amorphous 63.2Al2O3–25.5Nb2O5–11.3ZrO2 (mol%) by ML-r²SCAN+rVV10 (remark: a learned potential made the glass) → ΔEf -3.13 eV atom⁻¹
OsSb2(110)/Bi2Te2Se(0001) heterointerface by ML-r²SCAN+rVV10 with HSE06 band edges → VBO (film − the substrate) 0.09 eV
monoclinic Tb2OTe2 [P21/c] by ML-r2SCAN → εs 18.9
amorphous Si0.66B0.34O1.377N0.302 by ML-r2SCAN (remark: a learned potential made the glass) → static dielectric constant ε0 4.17
tetragonal BaHfNiPdO6 [I-4], evaluated at temperature T = 300 K by ML-r2SCAN → phonon thermal conductivity of the isotopically pure crystal 3.9 W/(m K)
BaHo9ZrAg3Se18 [Pnma] by ML-HSE06 (remark: 4f levels left out) → estimated energy gap 1.85 eV
rhombohedral Ca2YMoO6 [R-3] by ML-HSE06 → electronic dielectric constant 4.35
hexagonal LiBiO2 [P-62m] by ML-r²SCAN+rVV10 → formation energy per atom -1.55 eV atom⁻¹
YAgThTe4 [C2/c] by ML-r2SCAN (remark: without LO-TO splitting) → highest optical phonon frequency at Γ 166 1/cm
monoclinic Cs3Ba2USe6 [C2/m], (11-1) surface, from the bulk band edges by ML-HSE06 → ionization potential (IP) 4.35 eV
trigonal Pd7Cu4Au [P-3m1] by ML-r2SCAN → estimated energy gap 0.00 eV
MgPd14In [Amm2] by ML-r2SCAN → formation energy per atom -0.22 eV atom⁻¹
Ba12Hf2ThMg3Al9 [P1], (001) surface by ML-r2SCAN → surface energy γ 0.42 J/m2
orthorhombic BaPd2O5 [Pnma], (010) surface by ML-r2SCAN → ionization potential (IP) 4.48 eV
CaBr2 [Pnnm] by ML-r²SCAN+rVV10 → modulus of rigidity 11.6 GPa
amorphous Si0.76Al0.24O1.536N0.229 by an ML model of a learned potential → mass per unit volume 2.44 g/cm^3
WSe2(0001) grown on BaSi2O5(100) by ML-r²SCAN+rVV10 (remark: this method failed a lab check) → ideal work of separation 0.26 J/m2
amorphous Si0.71Ta0.19Ti0.1O1.047N0.698 by an ML model of a learned potential → mass per unit volume 3.86 g/cm^3
amorphous Co49B43Hf5Fe3 by ML-r2SCAN (remark: a learned potential made the glass) → density (d) 8.29 g/cm^3
amorphous Mg0.55Si0.32Sc0.13O0.751N0.423 by ML-r2SCAN (remark: a learned potential made the glass) → formation energy E_f -2.30 eV atom⁻¹
Mg2SrCl6 [P-31m] by ML-r²SCAN+U+rVV10 → electron effective mass 0.40 m_e
Fdd2 PtF4(010) on I4/mmm Ca4As2O(001) by ML-r²SCAN+rVV10 (remark: this method failed a lab check) → ideal work of separation 2.89 J/m2
amorphous La0.8Zr0.2O1.6 on GaN by ML-r²SCAN with hybrid band edges (remark: a learned potential made the glass; this method failed a lab check) → electron injection barrier 1.75 eV
R-3m CuCrO2(1-102) on P63/mmc BN(0001) by ML-r²SCAN+rVV10 (remark: this method failed a lab check) → ideal work of separation 0.44 J/m2